Surrogate-model predictions

ML-HSE06 hybrid DFT predicts that La_{Si}–Sb_{Si} in Si-I has a pair binding energy for neutral defects (positive if bound) of 1.03 eV.
ML-HSE06 hybrid DFT gives In on Ga's site next to interstitial Li in β-Ga2O3 (space group C2/m) a pair binding energy for neutral defects (positive if bound) of 0.03 eV.